| Compound | Symmetry | System | Method | Remark | Result |
|---|---|---|---|---|---|
| tetragonal Mn$_{2}$Pd$_{7}$Sn$_{3}$(101) | I4/mmm, no. 139 | - | ML-r2SCAN | - | E$_{surf}$ 1.24 J/m2 |
| rhombohedral Bi$_{6}$GeTe$_{10}$ | R$\bar{3}$m, no. 166 | - | ML-r2SCAN+rVV10 | - | electron effective mass 0.231 m0 |
| V5Te4 | C2/m | - | ML-r2SCAN | - | estimated band-gap energy 0.00 eV |
| tetragonal Ba$_{2}$GeSb$_{4}$Se$_{10}$ | P4$_{2}$/mbc, no. 135 | V$_{Se}$, under the most favorable growth conditions for the defect | ML-r2SCAN+rVV10 with HSE06 band edges | further charges may be stable | energy of defect formation with the Fermi level at the gap centre 0.79 eV |
| tetragonal C$_{2}$HCs$_{5}$N$_{4}$ | P4/ncc, no. 130 | - | ML-r2SCAN+rVV10 | - | electron effective mass 1.18 m0 |
| monoclinic Mg$_{3}$Sb$_{2}$(001) | C2/m, no. 12 | - | an ML model of the study of adsorption in HSE06 (starting from r2SCAN's structures) | - | OH adsorption energy (HSE06) -0.30 eV |
| amorphous Ge$_{21}$Si$_{11}$Sn$_{12}$Te$_{56}$ | - | - | ML-r2SCAN+rVV10 | a learned potential made the glass | mass per unit volume 5.29 g/cc |
| AlGaN$_{2}$(000$\bar{1}$) covered by NbCr$_{2}$ | - | - | ML-r2SCAN with HSE06 band edges | this method failed a lab check | n-type Schottky barrier 1.50 eV |